Machine-learning estimates, not calculations

ML-predicted hybrid DFT (HSE06) predicts that a Cu_Al-Cu_Al pair in theta-aluminum oxide in C2/m has an association energy (energy released on pairing) for (Cu_Al–Cu_Al)⁴⁻ formed from Cu_Al²⁻ + Cu_Al²⁻ of -1.53 eV.
ML-estimated hybrid DFT (HSE06) gives a Na_Hf-S_O pair in hafnia in Pca2_1 an association energy (energy released on pairing) for Fermi energy at mid-gap of 0.59 eV.